At the ML-HSE06 level, Sc2Fe4B2O11 in C222, #21 shows a predicted band gap Eg of 1.52 eV.
At the ML-r2SCAN+rVV10 level, 1L-MoSe2 on a Cu(100) electrode shows an unrelaxed interfacial cleavage energy of 0.99 J/m^2.